Task: estimate the ML-r2SCAN result for SrMn$_{4}$F$_{11}$ (P2$_{1}$).
Answer: formation energy -3.16 eV per atom

Task: estimate the ML-r2SCAN result for Mn$_{3}$VS$_{8}$ (P6$_{3}$mc).
Answer: formation energy -0.79 eV per atom